ML-r2SCAN shifted to the HSE06 gap predicts that silver metaborate (AgBO$_2$) (space group Cc) has a birefringence at 589 nm of 0.12.
ML-r2SCAN+rVV10 gives LaSn$_3$GeTe$_2$Se$_6$ (space group F$\bar{4}$3m) an absorptive part ε$_2$ of the complex permittivity for 633 nm light of 8.
ML-r2SCAN+rVV10 predicts that amorphous Si84B16 oxynitride with 75% N (remark: a learned potential made the glass) has a mean coordination of the cations of 3.9.
ML-r2SCAN predicts that Sr$_6$Mn$_4$Zn$_7$Sn$_7$ (space group Fmmm) has a Pugh's ductility index (B/G) of 1.5.
ML-r2SCAN gives Mn3Ag2Ca9 (space group Immm) an ε$_2$ at 0.75 eV excluding the intraband (Drude) term of 44.
ML-r2SCAN+rVV10 predicts that Sr$_4$GaP$_4$ (space group P4$_2$/nmc) has a S-wave velocity V$_S$ of 2.7 km s⁻¹.
ML-r2SCAN predicts that GdSc$_6$Mn$_4$Ge$_6$Ir$_2$Rh$_3$ (space group I4/mmm) has a root-mean-square Fermi velocity of 2.8 ×10⁵ m/s.
ML-r2SCAN + SOC predicts that Tl$_3$InF$_6$ (space group P$\bar{3}$c1) has a coefficient α of the SOC-induced valence-band spin splitting of 0.000 eV Å.
ML-r2SCAN predicts that SmVZn$_4$Au$_{10}$ (space group P4/mmm) has an electrical resistivity times electron mean free path (ρ·λ) for transport along the best axis of 17 ×10⁻¹⁶ Ω m².
ML-r2SCAN+U gives CaTm2NiO5 (space group Immm) (remark: 4f moments left out) a FM stabilisation energy against the most favourable competing order of -61 meV per magnetic atom.
ML-r2SCAN+rVV10 and r2SCAN gives MgGa$_2$Cl$_8$ (space group C2/c) a polaron binding energy for electrons of 78 meV.
ML-r2SCAN with HSE06 band edges predicts that a Ta$_2$Ni contact to AlGaN$_2$(000$\bar{1}$) (remark: this method failed a lab check) has a hole injection barrier of 2.6 eV.
ML-r2SCAN predicts that SrSn2S4 (space group P-1) has a universal elastic anisotropy index of 1.4.
ML-r2SCAN predicts that Na$_4$Mg$_3$Ga$_2$ (space group C2/m) has an ε$_2$ at 1 eV excluding the intraband (Drude) term of 37.
ML-r2SCAN gives Ba$_2$Ni$_2$In (space group C2/c) an ε$_2$ at 1.25 eV excluding the intraband (Drude) term of 26.
ML-r2SCAN+rVV10 gives the interface between Ni(111) and N-terminated Ta$_2$N(0001) (ε-Fe2N structure) an interface distance d$_{int}$ of 1.4 Å.
ML-r2SCAN predicts that Li$_3$Ca$_2$In$_3$S$_6$O$_{30}$ (space group P$\bar{4}$m2) (at T = 300 K) has a lattice part of the thermal conductivity along c of 0.9 W/m·K.
ML-r2SCAN predicts that neutral $\mathrm{Va_{N}}$ in CaSi$_7$N$_{10}$ (space group Pc) (under nitrogen-rich conditions) has a change in total magnetization of 1.0 Bohr magnetons.
ML-r2SCAN predicts that SnReO4 (space group Cmmm) has a maximum local moment m$_{max}$ of 1.2 Bohr magnetons.
ML-r2SCAN+rVV10 gives the interface between Pt(111) and Mg-terminated MgB$_2$(0001) (aluminium diboride structure) an interface distance d$_{int}$ of 2.2 Å.
ML-r2SCAN predicts that Ag2Mn2NpS4 (space group C2/m) has an energy offset ΔE to the next same-spin valence band of 0.09 eV.
ML-r2SCAN+rVV10 gives La$_3$Sc$_2$PSe$_9$ (space group Fddd) a vibrational free energy at 600 K of -186 meV/atom.
ML-r2SCAN+rVV10 gives BeZnSe$_2$ (space group P$\bar{4}$m2) (at T = 300 K) a constant-volume heat capacity of 1.9 MJ/(m³ K).
ML-r2SCAN gives MgFeHf$_2$N$_4$ (space group Cmcm) a cohesive energy of the solid of 6.1 eV atom⁻¹.
ML-r2SCAN gives CaCdTe$_2$O$_6$ (space group P4/nmm) (at T = 300 K) a constant-volume heat capacity of 2.0 MJ/(m³ K).
ML-r2SCAN predicts that Sc6Bi2Te3S (space group C2/m) has an ε$_2$ at 0.75 eV excluding the intraband (Drude) term of 20.
ML-r2SCAN gives HfZrSn (space group I4mm) a luminous transmittance of a 10 nm thick film of 24 %.
ML-r2SCAN gives TmSbSn (space group P$\bar{6}$2m) a R at the reflectance dip of 52 %.
ML-r2SCAN + SOC predicts that La3BiSe6 (space group Cmc21) has a spin splitting of the conduction band of 80 meV.
ML-r2SCAN+U gives SrEuCr6P8O28 (space group P21) a hole DOS effective mass of 20 m₀.
ML-r2SCAN gives Li7AsN4 (space group P42/nmc) an estimated minimum direct energy gap of 3.3 eV.
ML-r2SCAN predicts that Y$_4$Ni$_3$C$_5$ (space group C2/m) has a Pugh's ductility index (B/G) of 2.3.